Surrogate-model predictions

ML-estimated r2SCAN+rVV10 predicts that the P6/mmm YSi2(10-11)/Pm-3m FeRh(111) interface has a separation work of 2.97 J m⁻².

ML-estimated r2SCAN+rVV10 predicts that the Pnma Ni3B(010)/Pnma BaH2(001) interface (remark: this method failed a lab check: work of separation) has a separation work of 1.99 J m⁻².

ML-estimated r2SCAN+rVV10 gives Pm-3n Nb3Au(110) on Pm-3m HoMg(100) a separation work of 3.31 J m⁻².

ML-estimated r2SCAN+rVV10 gives the P-6m2 ZrTe(10-10)/I4/mcm KN3(112) interface (remark: this method failed a lab check: work of separation) a separation work of 0.27 J m⁻².

ML-estimated r2SCAN+rVV10 gives the P6_3/mmc Cr2AlC(0001)/P4_2/nmc ZrO2(100) interface (remark: this method failed a lab check: work of separation) a separation work of 1.91 J m⁻².

ML-estimated r2SCAN+rVV10 gives the Pm-3m NdB6(111)/Fmmm Cs2P3(001) interface (remark: this method failed a lab check: work of separation) a separation work of 0.29 J m⁻².

ML-estimated r2SCAN+rVV10 gives the P6/mmm ScB2(10-11)/P6/mmm YSi2(10-11) interface a separation work of 2.14 J m⁻².

ML-estimated r2SCAN+rVV10 predicts that Fd-3m LuRh2(100) on P-3m1 Ta2C(0001) has a separation work of 4.72 J m⁻².